Estimates for ideal, clean interfaces

When the YF3(111)–Ir(001) interface is calculated with surrogate r2SCAN+rVV10 (remark: this method failed a lab check: a work of adhesion's change between two substrates), the separation work is 0.66 J m⁻².